Estimated by a model fitted to DFT

ML-estimated r2SCAN+rVV10 predicts that PaN(111) (Fm-3m) on a K2SiF6(111) (Fm-3m) substrate (remark: this method failed a lab check: work of separation) has a work of separation of 0.28 J/m².

ML-estimated r2SCAN+rVV10 gives KF(100) (Fm-3m) on a GaP(110) (F-43m) substrate a work of separation of 0.27 J/m².